| Compound | Symmetry | System | Method | Result |
|---|---|---|---|---|
| LiGaW2Ge3N8 | Pm, no. 6 | temperature: 300 | ML-r2SCAN | mean lattice thermal conductivity with one isotope of each element at 300 K by the Boltzmann equation in r2SCAN 84 W/(m K) |
| SrMgPtO4 | Pnma, no. 62 | calculated at 300 K | ML-r2SCAN+U | isotopically pure lattice thermal conductivity 7.6 W/(m K) |
| Ba3MnSb2O9 | Cmm2, no. 35 | calculated at 300 K | ML-r2SCAN+U | isotopically pure lattice thermal conductivity 2.54 W/(m K) |
| MgZnCd3HgSe6 | P-6m2, no. 187 | - | ML-r2SCAN | mean lattice thermal conductivity with one isotope of each element at 300 K by the Boltzmann equation in r2SCAN 1.73 W/(m K) |
| Gd5Zr2AgTe8Se4 | C2/c, no. 15 | calculated at 300 K | ML-r2SCAN+rVV10 | isotopically pure lattice thermal conductivity 0.86 W/(m K) |
| Te4O9 | R-3 | at 300 K | ML-r2SCAN | isotopically pure lattice thermal conductivity 3.10 W/(m K) |
| Rb3In2Sn2AsSe8 | C2/m, no. 12 | - | ML-r2SCAN+rVV10 | mean lattice thermal conductivity with one isotope of each element at 300 K by the Boltzmann equation in r2SCAN 0.63 W/(m K) |
| Cs2Sn2SbAsO6 | P-3, no. 147 | - | ML-r2SCAN | mean lattice thermal conductivity with one isotope of each element at 300 K by the Boltzmann equation in r2SCAN 2.20 W/(m K) |
| Ce2HfO6 | Immm, no. 71 | - | ML-r2SCAN | mean lattice thermal conductivity with one isotope of each element at 300 K by the Boltzmann equation in r2SCAN 7.5 W/(m K) |
| Li2CaGe3W2O14 | I-42m, no. 121 | - | ML-r2SCAN | mean lattice thermal conductivity with one isotope of each element at 300 K by the Boltzmann equation in r2SCAN 3.5 W/(m K) |
| sulfur trioxide (SO3) | Pnna, no. 52 | calculated at 300 K | ML-r2SCAN | isotopically pure lattice thermal conductivity 2.79 W/(m K) |
| TiSn7O16 | Immm, no. 71 | calculated at 300 K | ML-r2SCAN | isotopically pure lattice thermal conductivity 25.5 W/(m K) |
| Tl2CdSiS4 | I-42m, no. 121 | calculated at 300 K | ML-r2SCAN | isotopically pure lattice thermal conductivity 0.58 W/(m K) |
| Zn4CoS5 | I-4, no. 82 | - | ML-r2SCAN | mean lattice thermal conductivity with one isotope of each element at 300 K by the Boltzmann equation in r2SCAN 31.8 W/(m K) |
| strontium selenide (SrSe) | Fm-3m, no. 225 | temperature: 300 | ML-r2SCAN+rVV10 | mean lattice thermal conductivity with one isotope of each element at 300 K by the Boltzmann equation in r2SCAN 17.1 W/(m K) |
| Li11ZrAs5 | Cm, no. 8 | calculated at 300 K | ML-r2SCAN | isotopically pure lattice thermal conductivity 1.77 W/(m K) |
| MgCd2BeS4 | I-4 | - | ML-r2SCAN+rVV10 | mean lattice thermal conductivity with one isotope of each element at 300 K by the Boltzmann equation in r2SCAN 7.7 W/(m K) |
| LaHSe | P-6m2, no. 187 | - | ML-r2SCAN | mean lattice thermal conductivity with one isotope of each element at 300 K by the Boltzmann equation in r2SCAN 18.1 W/(m K) |
| PrGeAlO5 | P3_1, no. 144 | calculated at 300 K | ML-r2SCAN | isotopically pure lattice thermal conductivity 3.9 W/(m K) |
| Mg3Zn2As5P | P2_12_12_1, no. 19 | temperature: 300 | ML-r2SCAN | mean lattice thermal conductivity with one isotope of each element at 300 K by the Boltzmann equation in r2SCAN 5.0 W/(m K) |
| Ba2GeS2Se2 | P2_1/m, no. 11 | calculated at 300 K | ML-r2SCAN+rVV10 | isotopically pure lattice thermal conductivity 1.00 W/(m K) |
| Sr3Al2N4 | C2/c, no. 15 | - | ML-r2SCAN+rVV10 | mean lattice thermal conductivity with one isotope of each element at 300 K by the Boltzmann equation in r2SCAN 4.9 W/(m K) |
| Ac4Ti3O12 | R-3, no. 148 | - | ML-r2SCAN | mean lattice thermal conductivity with one isotope of each element at 300 K by the Boltzmann equation in r2SCAN 2.56 W/(m K) |
| W2SiS6 | P-3m1, no. 164 | temperature: 300 | ML-r2SCAN+rVV10 | mean lattice thermal conductivity with one isotope of each element at 300 K by the Boltzmann equation in r2SCAN 89 W/(m K) |
| NdEr3S6 | P-62m, no. 189 | calculated at 300 K | ML-r2SCAN | isotopically pure lattice thermal conductivity 3.5 W/(m K) |
| SnSeS | Pmm2 | at 300 K | ML-r2SCAN+rVV10 | isotopically pure lattice thermal conductivity 9.3 W/(m K) |
| strontium pyroniobate (Sr2Nb2O7) | Imma, no. 74 | calculated at 300 K | ML-r2SCAN | isotopically pure lattice thermal conductivity 2.24 W/(m K) |
| GST124 (GeSb2Te4) | R3m, no. 160 | - | ML-r2SCAN+rVV10 | mean lattice thermal conductivity with one isotope of each element at 300 K by the Boltzmann equation in r2SCAN 1.45 W/(m K) |
| Cu3PSe3S | Pmn2_1, no. 31 | calculated at 300 K | ML-r2SCAN+rVV10 | isotopically pure lattice thermal conductivity 2.77 W/(m K) |
| Hf2TaTi2AlN8 | Imma, no. 74 | calculated at 300 K | ML-r2SCAN | isotopically pure lattice thermal conductivity 7.6 W/(m K) |
| mercuric chromate (HgCrO4) | Pnma, no. 62 | temperature: 300 | ML-r2SCAN | mean lattice thermal conductivity with one isotope of each element at 300 K by the Boltzmann equation in r2SCAN 0.98 W/(m K) |
| YAl2As3O9 | P2_1/m, no. 11 | calculated at 300 K | ML-r2SCAN+U | isotopically pure lattice thermal conductivity 5.9 W/(m K) |